Surrogate-model predictions

We ran ML-estimated r2SCAN+rVV10 on a P21212 Pd7Se4(110)/I4/mmm strontium orthotitanate (110) stack (remark: this method failed a lab check: work of separation) and found that its work of separation is 1 J m⁻².

When a Pnma dicobalt silicide (101)/R3m Sb2TeSe2(0001) stack is calculated with ML-estimated r2SCAN+rVV10 (remark: this method failed a lab check: work of separation), the work of separation is 1.5 J m⁻².

When Fm-3m HfC(100) on P63/mmc WS2(0001) is calculated with ML-estimated r2SCAN+rVV10 (remark: this method failed a lab check: work of separation), the work of separation is 0.5 J m⁻².

When I41/amd YSi2(103) on P4/mmm MnIr(110) is calculated with ML-estimated r2SCAN+rVV10, the work of separation is 3.8 J m⁻².